A fitted model's guesses for real and hypothetical materials.

crystal  space group  functional  surface energy [J/m^2]
(0001)-oriented trigonal CaMnAs2 surface  P-3  ML-r2SCAN  0.69